Compound; Space group; Functional; Effective mass of electrons [m_0]
Tm(SeO3)F; Cmm2; ML-r2SCAN meta-GGA; 1.53
Mg4Ti3O10; Cmmm; ML-r2SCAN meta-GGA; 2.04
C17H16Cl3N3O; P21, monoclinic; ML-r²SCAN+rVV10; 7.1
cesium dysprosium chloride (CsDy2Cl7); R3m, rhombohedral; ML-r²SCAN+rVV10; 1.67
calcium lanthanum gallium sulfide (CaLaGaS4); P21/m, monoclinic; ML-r²SCAN+rVV10; 0.61
Sr2ThSi2O8; R-3m; ML-r²SCAN+rVV10; 1.79
ZnMnGe2O6; P21/c, monoclinic; ML-r²SCAN+U; 0.34
Cs10RuAuBr4O4; Pc, monoclinic; ML-r²SCAN+rVV10; 5.5
potassium protactinium sulfide (K3PaS8); Aem2, orthorhombic; ML-r²SCAN+rVV10; 9.7
Ca3GaN3; C2/m; ML-r2SCAN meta-GGA; 0.33
barium holmium indium selenide (Ba2HoInSe5); P63/mcm, hexagonal; ML-r²SCAN+rVV10; 0.30
K2InVCl6; P-1; ML-r²SCAN+rVV10; 4.8
tin manganese oxide (SnMn3O8); P4332, cubic; ML-r²SCAN+U; 1.64
AlO(OH); P213; ML-r2SCAN meta-GGA; 0.42
K6Si3SnHg9Te10; R3m, rhombohedral; ML-HSE06 + SOC; 0.35
ordered Mg0.5Zn0.5Se; P-4m2, tetragonal; ML-r²SCAN+rVV10; 0.182